# Values estimated by a neural network for possibly hypothetical materials

Formula	Theory	Remark	Unrelaxed work of separation [J/m²]
interface between Co3Cr and amorphous HfO2	ML-DFT (r2SCAN)	a learned potential made the glass	2.33
interface between crystalline Zr3WC4 and amorphous Al2O3	ML-DFT (r2SCAN)	a learned potential made the glass	1.38
interface between crystalline Ca3TiN4 and amorphous HfO2, with 2 O/nm² at the interface	ML-DFT (r2SCAN)	a learned potential made the glass	3.52
TlRh on amorphous Al2O3	ML-DFT (r2SCAN)	a learned potential made the glass	0.30
Al3W on amorphous SiO2	ML-DFT (r2SCAN)	a learned potential made the glass	0.67
interface between Rh3Ti and amorphous ZrO2	ML-DFT (r2SCAN)	a learned potential made the glass	2.41
interface between W3Ga and amorphous Al2O3	ML-DFT (r2SCAN)	a learned potential made the glass	1.19
CrTi on amorphous HfO2	ML-DFT (r2SCAN)	a learned potential made the glass	3.79
largely disordered Zr3Ca on amorphous Al2O3	ML-DFT (r2SCAN)	a learned potential made the glass	4.12
interface between largely disordered TcZr and amorphous Al2O3, with 2 O/nm² at the interface	ML-DFT (r2SCAN)	a learned potential made the glass	3.50
interface between BiPb and amorphous HfSiO4	ML-DFT (r2SCAN)	a learned potential made the glass	0.15
interface between HfMo and amorphous SiO2	ML-DFT (r2SCAN)	a learned potential made the glass	2.90